Estimates for ideal, clean interfaces

When Pnma NiSi(011) on Fm-3m ZrC(100) is calculated with surrogate r2SCAN+rVV10, the separation work is 2.69 J m-2.